# A fitted model's guesses for materials that may not exist

| Compound | Method | Remark | n-type Schottky barrier height [eV] |
|---|---|---|---|
| monolayer WSe2 on TiSe2 | ML-r2SCAN+rVV10 with HSE06 band edges | this method failed a lab check | 1.8 |
| monolayer PbI2 on NiTe2 | ML-r2SCAN+rVV10 with HSE06 band edges | this method failed a lab check | 0.4 |
| Cd(10-10)/MoSSe monolayer (Se side down) junction | ML-r2SCAN+rVV10 with HSE06 band edges | this method failed a lab check | 0.7 |
| NiAl(110)/BiOI monolayer junction | ML-r2SCAN+rVV10 with HSE06 band edges | this method failed a lab check | -0.2 |
| ZrC(100)/MoSSe monolayer (S side down) junction | ML-r2SCAN+rVV10 with HSE06 band edges | this method failed a lab check | 0.1 |
| monolayer SnO on CuZn(110) | ML-r2SCAN+rVV10 with HSE06 band edges | this method failed a lab check | 1.4 |
| Ru(11-20)/HfS2 monolayer junction | ML-r2SCAN+rVV10 with HSE06 band edges | this method failed a lab check | 0.6 |
| Ta2Se/GaSe monolayer junction | ML-r2SCAN+rVV10 with HSE06 band edges | this method failed a lab check | 0.5 |
| Ag(111)/GaS monolayer junction | ML-r2SCAN+rVV10 with HSE06 band edges | this method failed a lab check | 0.5 |
| Pd(111)/SnSe monolayer junction | ML-r2SCAN+rVV10 with HSE06 band edges | this method failed a lab check | 0.7 |
| monolayer ZrNCl on AuIn2(111) | ML-r2SCAN+rVV10 with HSE06 band edges | this method failed a lab check | 0.2 |
| VN(100)/PtSe2 monolayer junction | ML-r2SCAN+rVV10 with HSE06 band edges | this method failed a lab check | 0.5 |
| Pb(100)/MoSSe monolayer (S side down) junction | ML-r2SCAN+rVV10 with HSE06 band edges | this method failed a lab check | 0.3 |
| AuAl2(111)/GaSe monolayer junction | ML-r2SCAN+rVV10 with HSE06 band edges | this method failed a lab check | 0.7 |
| MoSi2(110)/PdS2 monolayer junction | ML-r2SCAN+rVV10 with HSE06 band edges | this method failed a lab check | 0.7 |
| CoSi2(111)/MoSSe monolayer (Se side down) junction | ML-r2SCAN+rVV10 with HSE06 band edges | this method failed a lab check | 1.4 |